Surrogate-model predictions

## monoclinic HfO2, In occupying one Hf site as a nearest neighbour of one Mo atom in place of a host Hf atom
ML-HSE06 results
remark: shallow levels aren't counted
+1/0 transition level relative to the CBM (downward): 2.85 eV

## α-Al2O3 in R-3c, single Ca atom replacing Al paired with Ta substituting for Al at nearest-neighbour distance
ML-estimated HSE06 results
remark: shallow levels aren't counted
transition level below conduction band (-1/-2): 0.44 eV

## β-Si3N4, As-on-N substitution and Fe occupying one Si site on neighbouring sites
ML-predicted HSE06 results
remark: shallow levels aren't counted
charge transition level (+2/+1) below the conduction band minimum: 5.16 eV

## cuprite Cu2O, In occupying one Cu site adjacent to Si at a site normally held by Cu
ML-HSE06 results
remark: shallow levels aren't counted
charge transition level (+2/+1) below the conduction band minimum: 1.4 eV